Throughout this document, values are a machine-learned model's estimates of what the named functional would produce, not calculations or measurements. Some random noise has been added.

The short answer is that the ML-r2SCAN+rVV10 relaxed work of adhesion for Pb(001) bonded to Ti-ended 211 MAX-type Ti2AlC(0001) with 6.2 C atoms per square nanometre in between (remark: this method has passed no lab check, and failed one on pairs that react) is 1.8 J/m2.
System: a layer of Ag(111) on a substrate of baddeleyite-type HfO2(111) with 8.2e14 H atoms per square centimetre sandwiched between them (remark: not checked against measurements); functional: ML-r2SCAN; relaxed work of separation (cost per unit area of detaching the film, with the impurity on the more favourable face): 0.3 J/m².
Density functional theory with ML-r2SCAN+rVV10 puts the relaxed separation energy per unit area for a film of AgMg(110) on CuAl2-type W2B(101) with 8.2e14 atoms/cm² of Cl at the interface (remark: this method has passed no lab check, and failed one on pairs that react) at 0.9 J/m².
ML-r2SCAN+rVV10 relaxed separation work (lower of the values for leaving the impurity on the film or on the substrate) for the AgMg(110)/fluorite-type CoSi2(111) interface with 1.1e15 atoms/cm² of Cr (remark: this method has passed no lab check, and failed one on pairs that react): 3.1 J/m2.
For an overlayer of Cr(110) on TiB(101) (FeB structure) with a sheet density of 1.2e15 H atoms per cm² at the buried interface (remark: not checked against measurements), ML-r2SCAN gives the relaxed work of separation (cost per unit area of detaching the film, with the impurity on the more favourable face) as 2.3 J/m².
For reference, the ML-r2SCAN relaxed work of separation (impurity left on the energetically preferred surface) for Cr(110) on rock salt-type VN(110) with an amount of O equivalent to 2/3 ML between them (remark: not checked against measurements) is 1.4 J/m2.
Checked the ML-r2SCAN work of separation after relaxation for molybdenum disilicide-type MoSi2(101) coated with W(110), with 4.3 S atoms per square nanometre at the boundary (remark: not checked against measurements) and got about 1.77 J/m².
For the W(110)/LaPO4(010) (monazite structure) interface with 2/3 ML of B (remark: not checked against measurements), the ML-r2SCAN impurity-modified work of separation is 0.41 J/m2.
The ML-r2SCAN+rVV10 value of the relaxed separation energy per unit area for the interface between Cd(0001) and lithium niobate-type LiNbO3(11-20) containing 0.73 ML of Cl (remark: this method failed a lab check: a work of adhesion's change between two substrates) is 0.5 J/m2.
When Sb(0001) on S-ended Ti2SC(0001) (211 MAX structure) with 1.9 atoms of B per square nanometre where the two meet (remark: this method has passed no lab check, and failed one on pairs that react) is treated with ML-r2SCAN+rVV10, the relaxed adhesion energy (work per area to split the interface, minimized over which surface keeps the impurity) is about 0.6 J/m².
We consider an interface holding H at a coverage of 1.29 ML between In(101) and anti-anatase-type Mo2N(100) (remark: not checked against measurements), for which the ML-r2SCAN relaxed interfacial work of separation is about 0.44 J/m².
The relaxed work of adhesion obtained with ML-r2SCAN for Al(001) deposited over C at a coverage of 0.42 ML on C49-type TiSi2(001) (remark: not checked against measurements) is 1.77 J/m2.
Here the relaxed separation energy per unit area for the TiN(001)/La-ended X1 oxyorthosilicate-type La2SiO5(010) interface with F at 0.38 monolayer coverage (remark: this method failed a lab check: a work of adhesion's change between two substrates) is given by ML-r2SCAN+rVV10 as 1.7 J/m2.
